Neural-network predictions for materials that may not exist

Task: estimate the ML-DFT (r2SCAN) result for tetragonal Y<sub>3</sub>HfPd<sub>6</sub>O<sub>6</sub> in P4<sub>2</sub>/mmc.
Answer: estimated E<sub>g</sub> 0.0 eV